According to ML-r2SCAN with hybrid band edges, an amorphous AlN$_{0.78}$O$_{0.33}$/In$_{2}$AsP stack (remark: a learned potential made the glass; this method failed a lab check) has a ΔE$_{c}$ (barrier for electrons) of 2.27 eV.

At the ML-r2SCAN with hybrid band edges level, an amorphous Al$_{0.5}$Sr$_{0.5}$O$_{0.76}$N$_{0.33}$/ML WSe$_{2}$ stack (remark: a learned potential made the glass; this method failed a lab check) shows a ΔE$_{c}$ (barrier for electrons) of 2.08 eV.

According to ML-r2SCAN with hybrid band edges, an amorphous Sc$_{2}$Te$_{3}$/InGaAs$_{2}$ stack (remark: a learned potential made the glass; this method failed a lab check) has a ΔE$_{c}$ (barrier for electrons) of 1.78 eV.

According to ML-r2SCAN with hybrid band edges, an amorphous Hf$_{0.6}$Mg$_{0.4}$O$_{1.6}$/AlGaAs$_{2}$ stack (remark: a learned potential made the glass; this method failed a lab check) has a ΔE$_{c}$ (barrier for electrons) of 1.41 eV.